Estimates, from a fitted model

Each compound, then its ML-estimated melting temperature [K]
DyTl3, 1177
Tl6BiPt3I15, 688
Ga7Co3, 1021
SbCo2, 1347
Cs3GdI6, 914
Li3TbF6, 1070
K3O26P4Pt2Re3, 1039
LuCoSi2, 1822